Estimated by a model fitted to DFT

cubic ZrW$_2$ (111) grown on cubic SnTe (111) by ML-predicted r²SCAN+rVV10 (remark: this method failed a lab check: work of separation) → interfacial work of separation 2.7 J/m2
cubic Au (111) grown on orthorhombic Li$_2$PdO$_2$ (001) by ML-predicted r²SCAN+rVV10 (remark: this method failed a lab check: work of separation) → interfacial work of separation 0.7 J/m2
Pnma Ca2Si(001) on R-3m B(01-12) by ML-predicted r²SCAN+rVV10 → interfacial work of separation 2.3 J/m2
cubic LiGa (110) grown on cubic ScB$_{12}$ (110) by ML-predicted r²SCAN+rVV10 → interfacial work of separation 2.7 J/m2
cubic Au (100) grown on orthorhombic Nb$_2$C (100) by ML-predicted r²SCAN+rVV10 → interfacial work of separation 3.4 J/m2
hexagonal Ru (10$\bar{1}$0) grown on cubic Ir (110) by ML-predicted r²SCAN+rVV10 → interfacial work of separation 5.4 J/m2
cubic Mo$_3$Si (110) grown on cubic Lu$_2$O$_3$ (110) by ML-predicted r²SCAN+rVV10 (remark: this method failed a lab check: work of separation) → interfacial work of separation 2.2 J/m2
Fm-3m TiC(100) on P2/c InNbO4(11-1) by ML-predicted r²SCAN+rVV10 (remark: this method failed a lab check: work of separation) → interfacial work of separation 1.3 J/m2
I4/mmm Ba3In2O6(001) on I-43m Li3NbO4(100) by ML-predicted r²SCAN+rVV10 → interfacial work of separation 1 J/m2
Fm-3m PbSe(100) on Fm-3m NaI(100) by ML-predicted r²SCAN+rVV10 → interfacial work of separation 0.5 J/m2
cubic Au (110) grown on orthorhombic BiInO$_3$ (100) by ML-predicted r²SCAN+rVV10 (remark: this method failed a lab check: work of separation) → interfacial work of separation 1.1 J/m2
Fd-3m ZnGa2O4(111) on P63/mmc CuAlO2(11-20) by ML-predicted r²SCAN+rVV10 → interfacial work of separation 1.9 J/m2